According to ML-r2SCAN meta-GGA, WNiZn [F-43m] has a predicted band gap of 0.0 eV. According to ML-r²SCANh, SrCaSn<sub>2</sub>Ta<sub>4</sub>Te<sub>12</sub> [P-1, #2] has a predicted band gap of 0.3 eV.